Surrogate-model predictions

| Formula | Method | Remark | Result |
|---|---|---|---|
| trigonal PtSe2(0001)/hexagonal AlN(0001)A | ML-predicted r2SCAN+rVV10 | this method failed a lab check: work of separation | work of separation (WoS) 0.4 J m-2 |
| Sb(0001) on Mo-ended Mo3Si(110) (A15 structure) | ML-predicted r2SCAN+rVV10 | this method has passed no lab check, and failed one on pairs that react | interfacial cleavage energy 3.1 J m-2 |
| P-3m1 Cs2PtC2(10-10) on P-43m Cu3NbS4(100) | ML-predicted r2SCAN+rVV10 | - | work of separation (WoS) 0.7 J m-2 |
| anti-ThCr2Si2-type Gd2BiO2(103)/CsCl-type TmTl(100) | ML-predicted r2SCAN+rVV10 | - | work of separation (WoS) 2.2 J m-2 |
| cubic KBr(100)/rhombohedral AgScO2(01-12) | ML-predicted r2SCAN+rVV10 | - | work of separation (WoS) 0.4 J m-2 |
| hexagonal Ru(10-10)/tetragonal Sn(100) | ML-predicted r2SCAN+rVV10 | - | work of separation (WoS) 3.5 J m-2 |
| hexagonal GaS(0001)/trigonal SrZn2P2(0001) | ML-predicted r2SCAN+rVV10 | - | work of separation (WoS) 0.3 J m-2 |
| orthorhombic NiGe(001)/hexagonal Ti(0001) | ML-predicted r2SCAN+rVV10 | - | work of separation (WoS) 3.8 J m-2 |
| fcc Al(111)/orthorhombic MoP2(111) | ML-predicted r2SCAN+rVV10 | - | work of separation (WoS) 2.1 J m-2 |
| cubic Ba3SnO(100)/orthorhombic IrGe(001) | ML-predicted r2SCAN+rVV10 | - | work of separation (WoS) 2 J m-2 |
| bcc Cr(100)/hexagonal NiSb(10-11) | ML-predicted r2SCAN+rVV10 | - | work of separation (WoS) 3.3 J m-2 |
| Pm-3m YbIn(111) on Fm-3m NbN(100) | ML-predicted r2SCAN+rVV10 | - | work of separation (WoS) 1.6 J m-2 |
| tetragonal Ti5Si4(100)/tetragonal TaAs(101) | ML-predicted r2SCAN+rVV10 | - | work of separation (WoS) 3.4 J m-2 |
| cubic Pd3Sn(111)/hexagonal Ta2GaC(0001) | ML-predicted r2SCAN+rVV10 | - | work of separation (WoS) 4.3 J m-2 |
| hexagonal Zn(0001)/orthorhombic BaPd(010) | ML-predicted r2SCAN+rVV10 | - | work of separation (WoS) 1.3 J m-2 |
| A15 Nb3Au(110)/WC-type ZrTe(10-11) | ML-predicted r2SCAN+rVV10 | - | work of separation (WoS) 3.1 J m-2 |
| tetragonal HfO2(100)/cubic SrCl2(110) | ML-predicted r2SCAN+rVV10 | - | work of separation (WoS) 1.4 J m-2 |
| I4/mmm NbGa3(001) on I4/mmm Pt2Si(100) | ML-predicted r2SCAN+rVV10 | - | work of separation (WoS) 2.9 J m-2 |
| bcc Na(110)/half-Heusler NdPdBi(110) | ML-predicted r2SCAN+rVV10 | this method failed a lab check: work of separation | work of separation (WoS) 1 J m-2 |
| C2/m MgV2O6(10-1) on Fm-3m TbN(100) | ML-predicted r2SCAN+rVV10 | - | work of separation (WoS) 1.5 J m-2 |
| tetragonal NbPd3(101)/trigonal SiO2(10-10) | ML-predicted r2SCAN+rVV10 | this method failed a lab check: work of separation | work of separation (WoS) 3.2 J m-2 |
| Fm-3m Pt(111) on I4/mmm RbAgO(101) | ML-predicted r2SCAN+rVV10 | this method failed a lab check: work of separation | work of separation (WoS) 1.1 J m-2 |
| hexagonal Pt2Si3(0001)/orthorhombic Ru5Si3(100) | ML-predicted r2SCAN+rVV10 | - | work of separation (WoS) 4.4 J m-2 |
| Im-3m Ta(100) on I41md NbP(101) | ML-predicted r2SCAN+rVV10 | - | work of separation (WoS) 4.6 J m-2 |
| trigonal IrGe4(10-10)/tetragonal Co2B(101) | ML-predicted r2SCAN+rVV10 | - | work of separation (WoS) 3.3 J m-2 |
| P-6m2 WC(11-20) on R-3 CaMgC2O6(21-34) | ML-predicted r2SCAN+rVV10 | this method failed a lab check: work of separation | work of separation (WoS) 1.2 J m-2 |
| chalcopyrite MgGeAs2(110)/hexagonal MoS2(0001) | ML-predicted r2SCAN+rVV10 | - | work of separation (WoS) 0.2 J m-2 |
| TiAl(101) on an anti-CdI2-structured Ta2C(0001) substrate | ML-predicted r2SCAN+rVV10 | this method has passed no lab check, and failed one on pairs that react | interfacial cleavage energy 4.5 J m-2 |
| L12 HfIr3(111)/bcc Ta(110) | ML-predicted r2SCAN+rVV10 | - | work of separation (WoS) 5.7 J m-2 |
| monoclinic TiS3(001)/Ruddlesden-Popper Ba2ZrS4(001) | ML-predicted r2SCAN+rVV10 | - | work of separation (WoS) 0.3 J m-2 |
| orthorhombic HfTe5(010)/tetragonal YB4(100) | ML-predicted r2SCAN+rVV10 | - | work of separation (WoS) 1.3 J m-2 |
| tetragonal NbP(001)/trigonal BaMg2Sb2(0001) | ML-predicted r2SCAN+rVV10 | this method failed a lab check: work of separation | work of separation (WoS) 2 J m-2 |